Machine-learning estimates, not calculations

Task: estimate the ML-predicted r²SCAN+rVV10 result for I4/m Nb5Te4(100) on P6/mmm ScB2(11-20).
Answer: work of separation 1.05 J/m²

Task: estimate the ML-predicted r²SCAN+rVV10 result for a Hf5Ge3(10-10)/Sn(110) junction.
Answer: work of separation 2.72 J/m²

Q: What does ML-predicted r²SCAN+rVV10 give for a Bi2Te2Se(0001)/hexagonal MoS2(0001) junction?
A: The work of separation is 0.26 J/m².

Q: What does ML-predicted r²SCAN+rVV10 give for an YPt3(100)/Ti5Si4(001) junction?
A: The work of separation is 5.28 J/m².

Task: estimate the ML-predicted r²SCAN+rVV10 result for a ZrSi2(001)/FeNi(001) junction.
Answer: work of separation 3.81 J/m²

Q: What does ML-predicted r²SCAN+rVV10 give for a TiTe2(0001)/Lu(10-10) junction?
A: The work of separation is 1.98 J/m².

Task: estimate the ML-predicted r²SCAN+rVV10 result for a FeNi(001)/ZrN(100) junction.
Answer: work of separation 2.56 J/m²

Task: estimate the ML-predicted r²SCAN+rVV10 result for a NbC(100)/Co2Si(100) junction.
Answer: work of separation 4.28 J/m²

Task: estimate the ML-predicted r²SCAN+rVV10 result for P4/mmm TiAl(110) on R-3m PtCoO2(0001).
Answer: work of separation 6.59 J/m²

Task: estimate the ML-predicted r²SCAN+rVV10 result for Pnma CoB(210) on F-43m CdTe(110) (remark: this method failed a lab check: work of separation).
Answer: work of separation 1.04 J/m²

Q: What does ML-predicted r²SCAN+rVV10 give for a WC(10-10)/Ti2N(111) junction?
A: The work of separation is 5.24 J/m².

Task: estimate the ML-predicted r²SCAN+rVV10 result for a tetragonal MoO2(101)/Nb2B3(010) junction.
Answer: work of separation 3.52 J/m²

Q: What does ML-predicted r²SCAN+rVV10 give for P4/mmm TiAlN2(001) [rock salt (100)] on P-3m1 SrMg2Bi2(0001) (remark: this method failed a lab check: work of separation)?
A: The work of separation is 0.99 J/m².

Task: estimate the ML-predicted r²SCAN+rVV10 result for P4/mmm FePt(101) on I4/mmm MoSi2(110).
Answer: work of separation 3.92 J/m²

Task: estimate the ML-predicted r²SCAN+rVV10 result for the Ce(001)/PtSi(210) interface (remark: this method has passed no lab check, and failed one on pairs that react).
Answer: work of separation 3.33 J/m²

Q: What does ML-predicted r²SCAN+rVV10 give for I41/a CaZnF4(001) on I-42d CuBSe2(101)?
A: The work of separation is 0.55 J/m².

Q: What does ML-predicted r²SCAN+rVV10 give for Fm-3m Cu(111) on Cmcm NbB(001)?
A: The work of separation is 3.56 J/m².

Task: estimate the ML-predicted r²SCAN+rVV10 result for a MgO(100)/Li2CeP2(10-11) junction.
Answer: work of separation 0.52 J/m²

Q: What does ML-predicted r²SCAN+rVV10 give for a Co2MnGe(110)/cubic HfO2(110) junction (remark: this method failed a lab check: work of separation)?
A: The work of separation is 1.73 J/m².

Q: What does ML-predicted r²SCAN+rVV10 give for Tl(0001) on ZrO2(001) (baddeleyite structure) (remark: this method failed a lab check: a work of adhesion's change between two substrates)?
A: The work of separation is 0.49 J/m².

Task: estimate the ML-predicted r²SCAN+rVV10 result for I4/mcm Mo2B(101) on P4/mmm CoPt(100).
Answer: work of separation 5.82 J/m²

Task: estimate the ML-predicted r²SCAN+rVV10 result for a FePt(100)/monoclinic Ga2O3(100) junction (remark: this method failed a lab check: work of separation).
Answer: work of separation 1.08 J/m²

Q: What does ML-predicted r²SCAN+rVV10 give for Pbcn W2C(111) on Fd-3m YNi2(100)?
A: The work of separation is 4.17 J/m².

Task: estimate the ML-predicted r²SCAN+rVV10 result for Im-3m W(110) on I4122 CdAs2(100) (remark: this method failed a lab check: work of separation).
Answer: work of separation 2.08 J/m²